These calculated values have been blurred a little, so none is exact.

Density functional theory with approximate HSE06 puts the migration barrier Em in the [0 0 1] direction for Cl_{i} diffusion in orthorhombic disilicon dinitride oxide (q = +1) at 1.1 eV.
Based on approximate HSE06, the 3D migration energy barrier Em for vacancy-assisted diffusion of substitutional lanthanum on scandium sites in bixbyite scandium sesquioxide (q = -3) is estimated at 3.21 eV.
Approximate r²SCAN migration barrier Em in the [1 0 0] direction for As_{i} diffusion in polar orthorhombic hafnium(IV) oxide (q = -1): 0.3 eV.
Applied to Fe migration by the interstitial mechanism in MgO (Fm-3m, rock-salt, charge +2, unpaired electrons: 4), approximate HSE06 gives the 3D migration energy barrier Em as 0.03 eV.
For Sn_{i} diffusion in zincblende gallium monophosphide (q = 0), approximate HSE06 gives the 3D migration energy barrier Em as about 0.96 eV.
The approximate r²SCAN data give the 3D migration energy barrier Em for Sb_{i} diffusion in zincblende aluminium arsenide (q = +1) as 1.30 eV.
The approximate HSE06 result for the 3D migration energy barrier Em of As migration by the interstitial mechanism in YOF (R-3m, rhombohedral, charge -1) (remark: The lowest form's or the saddle's largest moves, in the smaller cell and then in HSE06, add up to over 0.8 Å, so HSE06's value is less sure) is about 1.53 eV.
Result for Au_{i} diffusion in rutile titanium(IV) oxide (q = +3) (remark: The test that the top is a first-order saddle didn't settle), approximate HSE06 level, migration barrier Em in the [0 0 1] direction: about 0.67 eV.
The predicted 3D migration energy barrier Em for vacancy-assisted diffusion of substitutional fluorine on oxygen sites in bixbyite diindium trioxide (q = +1) (remark: r2SCAN's barrier changed by -0.48 eV from the smaller supercell to the larger, so it may not be converged in the cell's size; The final single points moved r2SCAN's barrier by +0.17 eV, so it depends on the k-points, or on which electronic state a run finds; At the lowest form or the saddle a carrier is only weakly bound, and spreads over much of the supercell), using approximate r²SCAN, is 1.05 eV.
Modelling Ag_{i} diffusion in ordered ferroelectric Hf0.5Zr0.5O2 (q = +1) with approximate HSE06, one finds that the migration barrier Em in the [1 0 0] direction is about 1.78 eV.
For Ga migration by the vacancy mechanism in TaN (P-6m2, WC-type, on Ta's site, paired with a vacancy of Ta), approximate r²SCAN gives the barrier to migration along the (0 0 1) plane as 2.86 eV.
If approximate HSE06 is used for Ca_{i} diffusion in zincblende gallium monoarsenide (q = +2), the resulting 3D migration energy barrier Em is about 1.53 eV.
The short answer is that the approximate r²SCAN barrier to migration along the (0 0 1) plane for B_{i} diffusion in tetragonal zirconium(IV) oxide (q = +3) (remark: With this defect the whole of the smaller supercell can distort from the tetragonal structure, and fall in r2SCAN by 0.2 eV) is about 1.25 eV.
The approximate HSE06 number for the barrier to migration along the (0 0 1) plane of Ti_{i} diffusion in hexagonal lanthanum sesquioxide (q = +4) (remark: The lowest form's or the saddle's largest moves, in the smaller cell and then in HSE06, add up to over 0.8 Å, so HSE06's value is less sure) is 0.94 eV.
The value we adopt for the approximate HSE06 3D migration energy barrier Em of Sb_{i} diffusion in bixbyite diindium trioxide (q = +5) (remark: In r2SCAN a form with the displaced host atom further from the guest, or the host further rearranged, lies up to 1.4 eV below the lowest compact form) is about 1.59 eV.
